Estimated by a model fitted to DFT

Q: What does surrogate r2SCAN+rVV10 give for C40 NbGe₂(10-10)/cubic YPt₃(100)?
A: The work of separation is 3.9 J/m².

Task: estimate the surrogate r2SCAN+rVV10 result for hexagonal PtSb(10-10)/AlB2-type YSi₂(10-10).
Answer: work of separation 1.5 J/m²

Task: estimate the surrogate r2SCAN+rVV10 result for β′-TaRu(110)/cubic CaO(100) (remark: this method failed a lab check: work of separation).
Answer: work of separation 2 J/m²

Q: What does surrogate r2SCAN+rVV10 give for cubic TiIr₃(110)/tetragonal Nb₅Te₄(110)?
A: The work of separation is 2.7 J/m².

Q: What does surrogate r2SCAN+rVV10 give for cubic NiAl(110)/tetragonal CoPt(101)?
A: The work of separation is 3.9 J/m².

Task: estimate the surrogate r2SCAN+rVV10 result for Pnma TiSi(110) on C2/c BiVO4(010) (remark: this method failed a lab check: work of separation).
Answer: work of separation 1.5 J/m²

Task: estimate the surrogate r2SCAN+rVV10 result for CuZn(110)/MgWO₄(010) (remark: this method failed a lab check: a work of adhesion's change between two substrates).
Answer: work of separation 0.5 J/m²

Task: estimate the surrogate r2SCAN+rVV10 result for bcc Na(100)/cubic InP(100) (remark: this method failed a lab check: work of separation).
Answer: work of separation 1.7 J/m²

Q: What does surrogate r2SCAN+rVV10 give for hexagonal Ti₂InN(0001)/fcc Pd(110)?
A: The work of separation is 5.3 J/m².

Task: estimate the surrogate r2SCAN+rVV10 result for Pm-3m Ti3AlN(110) on Pnma PtSi(101).
Answer: work of separation 4 J/m²

Q: What does surrogate r2SCAN+rVV10 give for antiperovskite Ti₃InN(110)/fcc Ag(110)?
A: The work of separation is 3.7 J/m².

Q: What does surrogate r2SCAN+rVV10 give for bcc Li(111)/hexagonal Li₃P(0001) (remark: this method failed a lab check: work of separation)?
A: The work of separation is 0.8 J/m².